Values estimated by a neural network for materials that may not exist (not calculations)

Within ML-DFT (r2SCAN), rhombohedral Al2CoZr4 (No. 166) is found to have an imaginary part of the interband dielectric function at 0.75 eV of 42.

tetragonal Al4Ga9Ir4Sr7 (No. 128) was studied in ML-DFT (r2SCAN), where its imaginary part of the interband dielectric function at 0.75 eV equals 28.

Within ML-DFT (r2SCAN), TiNiIn (P4/nmm) is found to have an imaginary part of the interband dielectric function at 0.75 eV of 37.

hexagonal InLiP3Pt7TiTm3 (No. 194) was studied in ML-DFT (r2SCAN), where its imaginary part of the interband dielectric function at 0.75 eV equals 31.

Within ML-DFT (r2SCAN), rhombohedral Rh2Sr3 (No. 167) is found to have an imaginary part of the interband dielectric function at 0.75 eV of 24.

trigonal Ba21Ca7Pd32Y4 (No. 150) was studied in ML-DFT (r2SCAN), where its imaginary part of the interband dielectric function at 0.75 eV equals 32.

Within ML-DFT (r2SCAN), tetragonal Cu4MgSc5 (No. 123) is found to have an imaginary part of the interband dielectric function at 0.75 eV of 32.

orthorhombic Gd4Ge2Nb6Ta3Y3 (No. 42) was studied in ML-DFT (r2SCAN), where its imaginary part of the interband dielectric function at 0.75 eV equals 54.

La6Ge2PCu3 (C2/m) was studied in ML-r²SCAN+rVV10, where its imaginary part of the interband dielectric function at 0.75 eV equals 30.

RhBe2Al (Fm-3m) was studied in ML-DFT (r2SCAN), where its imaginary part of the interband dielectric function at 0.75 eV equals 15.

Within ML-DFT (r2SCAN), cubic AgIrSc2 (No. 225) is found to have an imaginary part of the interband dielectric function at 0.75 eV of 39.

Within ML-DFT (r2SCAN), tetragonal In4NiSn5 (No. 142) is found to have an imaginary part of the interband dielectric function at 0.75 eV of 112.

Within ML-DFT (r2SCAN), tetragonal Au2Cu9Ge (No. 123) is found to have an imaginary part of the interband dielectric function at 0.75 eV of 57.

orthorhombic AlAu3Ni (No. 63) was studied in ML-DFT (r2SCAN), where its imaginary part of the interband dielectric function at 0.75 eV equals 42.

cubic Ag3Se4Ti (No. 215) was studied in ML-DFT (r2SCAN), where its imaginary part of the interband dielectric function at 0.75 eV equals 2.2.

Within ML-DFT (r2SCAN), tetragonal Fe4Hf3Ru (No. 123) is found to have an imaginary part of the interband dielectric function at 0.75 eV of 39.

Hf2Ti2Al2Zn9Tc2 (P-6m2) was studied in ML-DFT (r2SCAN), where its imaginary part of the interband dielectric function at 0.75 eV equals 40.

Within ML-DFT (r2SCAN), tetragonal AlPd4SnV2 (No. 123) is found to have an imaginary part of the interband dielectric function at 0.75 eV of 41.

RhGa2Al6 (P-62m) was studied in ML-DFT (r2SCAN), where its imaginary part of the interband dielectric function at 0.75 eV equals 34.

Within ML-DFT (r2SCAN), tetragonal MoPdZr4 (No. 123) is found to have an imaginary part of the interband dielectric function at 0.75 eV of 58.

orthorhombic CoFePt4 (No. 65) was studied in ML-DFT (r2SCAN), where its imaginary part of the interband dielectric function at 0.75 eV equals 52.

Mg4PdAu5 (P4/mmm) was studied in ML-DFT (r2SCAN), where its imaginary part of the interband dielectric function at 0.75 eV equals 49.

trigonal CrGaNb (No. 164) was studied in ML-DFT (r2SCAN), where its imaginary part of the interband dielectric function at 0.75 eV equals 37.

Within ML-DFT (r2SCAN), orthorhombic CaGeRhZn2 (No. 44) is found to have an imaginary part of the interband dielectric function at 0.75 eV of 44.